Estimates for ideal, clean interfaces

ML-predicted r2SCAN+rVV10 run on P63/mmc Zr(10-10) on Im-3m W(100) finished: work of separation per unit area = 5.54 J m⁻²
ML-predicted r2SCAN+rVV10 run on TiSi2(010) [Cmcm] deposited on Pb(100) finished: work of separation per unit area = 1.64 J m⁻²
ML-predicted r2SCAN+rVV10 run on HfH2(101) deposited on Ba2SnO4(001) (remark: this method failed a lab check: work of separation) finished: work of separation per unit area = 0.81 J m⁻²
ML-predicted r2SCAN+rVV10 run on Ga(111) deposited on Ta2AlC(0001) finished: work of separation per unit area = 3.99 J m⁻²
ML-predicted r2SCAN+rVV10 run on InGaN2(100) [wurtzite (11-20)] deposited on BeTe(100) finished: work of separation per unit area = 2.12 J m⁻²
ML-predicted r2SCAN+rVV10 run on Mg(0001) deposited on NbBO4(100) (remark: this method failed a lab check: work of separation) finished: work of separation per unit area = 1.73 J m⁻²
ML-predicted r2SCAN+rVV10 run on Rh(111)/TaN-terminated ε-Fe2N-type Ta2N(10−11) interface (remark: this method has passed no lab check, and failed one on pairs that react) finished: interface separation energy = 3.96 J m⁻²
ML-predicted r2SCAN+rVV10 run on P6222 NbGe2(10-11) on P63/mmc WS2(0001) (remark: this method failed a lab check: work of separation) finished: work of separation per unit area = 0.43 J m⁻²
ML-predicted r2SCAN+rVV10 run on P-31c Ti3O(0001) on P42/mnm TaO2(100) finished: work of separation per unit area = 4.45 J m⁻²
ML-predicted r2SCAN+rVV10 run on HfSi2(010) deposited on PdS(101) (remark: this method failed a lab check: work of separation) finished: work of separation per unit area = 2.65 J m⁻²
ML-predicted r2SCAN+rVV10 run on Bi4Se3(0001) deposited on Cu3Sn(021) finished: work of separation per unit area = 0.75 J m⁻²
ML-predicted r2SCAN+rVV10 run on Au(110) deposited on Ag(111) finished: work of separation per unit area = 2.26 J m⁻²
ML-predicted r2SCAN+rVV10 run on YRh2(100) deposited on AlGaN2(010) [wurtzite (10-10)] (remark: this method failed a lab check: work of separation) finished: work of separation per unit area = 2.79 J m⁻²
ML-predicted r2SCAN+rVV10 run on ZrTe2(0001) deposited on BaF2(111) (remark: this method failed a lab check: work of separation) finished: work of separation per unit area = 0.24 J m⁻²
ML-predicted r2SCAN+rVV10 run on Cu3Au(100) deposited on ZrNi3(10-10) finished: work of separation per unit area = 3.91 J m⁻²
ML-predicted r2SCAN+rVV10 run on LaSn3(100) deposited on NaCl(100) (remark: this method failed a lab check: work of separation) finished: work of separation per unit area = 0.35 J m⁻²
ML-predicted r2SCAN+rVV10 run on Mo3Ga(100) deposited on TaSi2(10-10) finished: work of separation per unit area = 5.08 J m⁻²
ML-predicted r2SCAN+rVV10 run on Er(10-11) deposited on Ac(111) finished: work of separation per unit area = 1.84 J m⁻²
ML-predicted r2SCAN+rVV10 run on hexagonal La(0001) deposited on AgGaS2(101) (remark: this method failed a lab check: work of separation) finished: work of separation per unit area = 2.16 J m⁻²
ML-predicted r2SCAN+rVV10 run on P63/mmc Ti(0001) on R-3m TlSbTe2(0001) (remark: this method failed a lab check: work of separation) finished: work of separation per unit area = 1.85 J m⁻²
ML-predicted r2SCAN+rVV10 run on Cu2ZnSiS4(010) deposited on LiO(10-10) finished: work of separation per unit area = 0.22 J m⁻²
ML-predicted r2SCAN+rVV10 run on Tc(10-10) deposited on BaS(100) (remark: this method failed a lab check: work of separation) finished: work of separation per unit area = 1.62 J m⁻²
ML-predicted r2SCAN+rVV10 run on Fe(110) deposited on PtS(110) (remark: this method failed a lab check: work of separation) finished: work of separation per unit area = 2.98 J m⁻²
ML-predicted r2SCAN+rVV10 run on Pm(0001) deposited on K(111) finished: work of separation per unit area = 0.61 J m⁻²